TiN(001) on Zr-ended CaZrO3(010) (orthorhombic perovskite structure) | ML-r2SCAN+rVV10 (remark: this method failed a lab check) | reversible work per unit area to separate the interface into two free surfaces 2.1 J m-2
Si-ended RuSi(111) (caesium chloride type)/Ag(001) interface | ML-r2SCAN+rVV10 (remark: this method failed a lab check) | reversible work per unit area to separate the interface into two free surfaces 2.2 J m-2
LaInO₃(100) (orthorhombic perovskite type)/NiAl(110) interface | ML-r2SCAN+rVV10 (remark: this method failed a lab check) | reversible work per unit area to separate the interface into two free surfaces 1.8 J m-2
Ti-ended Ti₃AlC₂(0001) (312 MAX type)/Rh(001) interface | ML-r2SCAN+rVV10 (remark: this method failed a lab check) | reversible work per unit area to separate the interface into two free surfaces 6.3 J m-2
Mo-ended MoB₂(0001) (rhombohedral MoB₂ type)/Rh(111) interface | ML-r2SCAN+rVV10 (remark: this method failed a lab check) | reversible work per unit area to separate the interface into two free surfaces 5.7 J m-2
ZrSi₂(001) (C49 type)/Ag(001) interface | ML-r2SCAN+rVV10 (remark: this method failed a lab check) | reversible work per unit area to separate the interface into two free surfaces 2.0 J m-2
Sn(100) on ZnGa2O4(001) (spinel structure) | ML-r2SCAN+rVV10 (remark: this method failed a lab check) | reversible work per unit area to separate the interface into two free surfaces 0.7 J m-2
V-ended V₃Si(111) (A15 type)/Al₃Sc(111) interface | ML-r2SCAN+rVV10 (remark: this method failed a lab check) | reversible work per unit area to separate the interface into two free surfaces 3.2 J m-2
TiAl-ended Ti₃AlN(111) (antiperovskite type)/Au(111) interface | ML-r2SCAN+rVV10 (remark: this method failed a lab check) | reversible work per unit area to separate the interface into two free surfaces 4.0 J m-2
Os(0001) on VB(101) (CrB structure) | ML-r2SCAN+rVV10 (remark: this method failed a lab check) | reversible work per unit area to separate the interface into two free surfaces 5.2 J m-2
Ti-ended Ti₂AlN(0001) (211 MAX type)/Au(001) interface | ML-r2SCAN+rVV10 (remark: this method failed a lab check) | reversible work per unit area to separate the interface into two free surfaces 4.6 J m-2
Nb₂C(0001) (anti-CdI2 type)/Pb(111) interface | ML-r2SCAN+rVV10 (remark: this method failed a lab check) | reversible work per unit area to separate the interface into two free surfaces 2.7 J m-2